Estimates, from a fitted model

Columns: ML-estimated total thermal conductivity [W/(cm K)]; ML-estimated heat of formation [eV/atom]
Ca2.93Fe0.07Al2Si3O12H0.28 = 0.059, -3.38
Mg2Ge0.67Si0.33 = 0.0385, -0.33
Sn3N2As6 = 0.051, -0.01
CuCr1.7Sn0.3S4 (Fd-3m) = 0.0183, -0.76
SbRhS4 = 0.057, -0.40
MnSe3F = 0.0149, -0.86
SrFe2(SeO3)4 = 0.0232, -1.45